Estimated by a model fitted to DFT

4H-silicon carbide, Te_C–Sb_C complex; ML-predicted HSE; binding energy (positive if they attract) (Sb_C(+1) + Te_C(0) → Sb_C–Te_C(+1)): -0.13 eV
InGaZnO4 (IGZO) in No. 10, Sc_Ga–Ag_In complex, ordered alloy structure; ML-HSE; binding energy (positive if they attract) (Ag_In(-1) + Sc_Ga(0) → Ag_In–Sc_Ga(-1)): 0.1 eV
Cu2O in Pn-3m, Al on Cu's site next to Re on Cu's site; ML-predicted HSE; binding energy (positive if they attract) (between neutral defects): -0.22 eV
w-aluminum nitride, H_i–Sn_Al complex; ML-estimated HSE; binding energy (positive if they attract) (Sn_Al(+1) + H_i(-1) → Sn_Al–H_i(0)): 1.08 eV
HfZrO4 (HZO) in No. 7, Va_Hf–K_Hf complex, ordered alloy structure; ML-HSE; binding energy (positive if they attract) (K_Hf(-3) + v_Hf(-2) → K_Hf–v_Hf(-5)): 0.8 eV
monoclinic ZrO2 in P21/c, Ge on Zr's site next to Li on Zr's site; ML-HSE; binding energy (positive if they attract) (between neutral defects): 0.75 eV
c-silicon, pair made of interstitial vanadium and interstitial N; surrogate HSE (remark: shallow levels aren't counted); transition level above valence band (+1/0): 0.7 eV
GaAs (gallium arsenide) in No. 216, Sc_i diffusion, zinc-blende, singly positive; ML-HSE; migration barrier: 1.43 eV
anatase (titanium dioxide), Va_O–As_Ti complex; estimated HSE; binding energy (positive if they attract) (As_Ti(+1) + v_O(+2) → As_Ti–v_O(+3)): 0.13 eV
tetragonal rutile tin dioxide, pair made of interstitial vanadium and a Nb dopant on a Sn site; ML-estimated HSE; binding energy (positive if they attract) (Nb_Sn(+1) + vanadium_i(0) → Nb_Sn–vanadium_i(+1)): 0.35 eV
Y3Al5O12 (YAG) in No. 230, Br_i diffusion, garnet, singly positive; ML-estimated r²SCAN; migration barrier: 1.09 eV
alpha-quartz silica, Sn_Si–Se_O complex; surrogate HSE; binding energy (positive if they attract) (Se_O(+2) + Sn_Si(0) + h⁺ → Se_O–Sn_Si(+3)): 2.22 eV